Estimates, from a fitted model

Columns: ML-estimated atomic volume [Å³]; ML-estimated elastic modulus [GPa]; ML-estimated Debye characteristic temperature [K]; ML-estimated polycrystalline bulk modulus [GPa]
Rb2TeF4O | 19.5 26.4 191 20
Ca6Cr2KO6 | 16.3 112 463 80
YH4C5N2Cl2 | 13.9 24.6 269 18
RbMoCrH3O8 | 13.9 25.4 244 21
ZrPO4Cl | 15.4 105 433 67
monoclinic Nb2AlBi6H4Cl6O8 [P21/c] | 18.9 42.1 194 33
Sn0.3Si0.7 [Fd-3m] | 24 114 399 76
Sb2C9I3.6F5.4 | 21 11.9 144 9